Output of a DFT surrogate for materials that may not exist:

At the ML model of a dielectric-dependent hybrid + spin-orbit coupling level, a KₓNa₁₋ₓTaO₃ (x = 0.5)/YₓBi₁₋ₓScO₃ (x = 0.5) heterostructure, pseudomorphic on BiGaO₃(001) (remark: this method failed a lab check) shows a hole barrier from the first layer into the second of -1.25 eV.
At the ML model of a dielectric-dependent hybrid + spin-orbit coupling level, β-Al0.25In0.5Ga1.25O3/β-Al0.75In0.5Ga0.75O3 on β-Ga2O3(010) (remark: this method failed a lab check) shows a hole barrier from the first layer into the second of 0.10 eV.
At the ML model of a dielectric-dependent hybrid + spin-orbit coupling level, β-Al0.5In0.5GaO3/β-Al0.5In0.25Ga1.25O3 on β-Al1.25Ga0.75O3(010) (remark: this method failed a lab check) shows a hole barrier from the first layer into the second of 0.15 eV.
According to an ML model of a dielectric-dependent hybrid + spin-orbit coupling, a SrₓCa₁₋ₓTiO₃ (x = 0.5)/NaNbO₃ heterostructure, pseudomorphic on KNbO₃(001) (remark: this method failed a lab check) has a hole barrier from the first layer into the second of 0.12 eV.
At the ML model of a dielectric-dependent hybrid + spin-orbit coupling level, a KNbO₃/BaₓPb₁₋ₓTiO₃ (x = 0.5) heterostructure, pseudomorphic on NdGaO₃(001) (remark: this method failed a lab check) shows a hole barrier from the first layer into the second of -1.14 eV.
According to an ML model of a dielectric-dependent hybrid + spin-orbit coupling, AgTa0.5Nb0.5O3/LaAlO3 on KTaO3(001) (remark: this method failed a lab check) has a hole barrier from the first layer into the second of 0.63 eV.
At the ML model of a dielectric-dependent hybrid + spin-orbit coupling level, a SrHfₓTi₁₋ₓO₃ (x = 0.75)/PbTiO₃ heterostructure, pseudomorphic on SrTiO₃(001) (remark: this method failed a lab check) shows a hole barrier from the first layer into the second of -1.43 eV.
According to an ML model of a dielectric-dependent hybrid + spin-orbit coupling, a SrSnO₃/LaₓY₁₋ₓScO₃ (x = 0.5) heterostructure, pseudomorphic on GdScO₃(001) (remark: this method failed a lab check) has a hole barrier from the first layer into the second of -0.81 eV.
According to an ML model of a dielectric-dependent hybrid + spin-orbit coupling, a PbSnO₃/LaₓY₁₋ₓScO₃ (x = 0.5) heterostructure, pseudomorphic on LaAl₀.₅Ga₀.₅O₃(001) (remark: this method failed a lab check) has a hole barrier from the first layer into the second of 0.54 eV.
At the ML model of a dielectric-dependent hybrid + spin-orbit coupling level, a SrZrₓSn₁₋ₓO₃ (x = 0.5)/SrHfO₃ heterostructure, pseudomorphic on PrScO₃(001) (remark: this method failed a lab check) shows a hole barrier from the first layer into the second of -0.18 eV.
At the ML model of a dielectric-dependent hybrid + spin-orbit coupling level, a BiGaO₃/BaₓPb₁₋ₓHfO₃ (x = 0.5) heterostructure, pseudomorphic on Ba₀.₅Sr₀.₅HfO₃(001) (remark: this method failed a lab check) shows a hole barrier from the first layer into the second of 0.34 eV.
At the ML model of a dielectric-dependent hybrid + spin-orbit coupling level, a β-(AlₓGa₁₋ₓ)₂O₃ (x = 0.625)/β-(AlₓGa₁₋ₓ)₂O₃ (x = 0.375) heterostructure, pseudomorphic on β-Al₁.₅In₀.₅O₃(−201) (remark: this method failed a lab check) shows a hole barrier from the first layer into the second of -0.18 eV.